Machine-learning estimates, not calculations

With estimated HSE, we obtain for a C interstitial paired with a H interstitial (C_i–H_i) in baddeleyite-type hafnium oxide an association energy (neutral pair from neutral constituents, energy released on pairing) of 3.05 eV. With ML-estimated HSE, we obtain for substitutional Mg on the Al site paired with substitutional Nb on the Al site (Mg_Al–Nb_Al) in theta-alumina an association energy (Fermi energy at mid-gap, energy released on pairing) of 1.04 eV. Calculations on substitutional S on the As site paired with a Cr interstitial (S_As–Cr_i) in zinc-blende gallium arsenide (F-43m) with ML-HSE yield an association energy (S_As⁺¹ + Cr_i⁺¹ ⇌ (S_As-Cr_i)⁺², energy released on pairing) of -0.27 eV. Calculations on substitutional Cr on the Si site paired with a Fe interstitial (Cr_Si–Fe_i) in 4H-silicon carbide with ML-predicted HSE yield an association energy (neutral pair from neutral constituents, energy released on pairing) of 1.16 eV.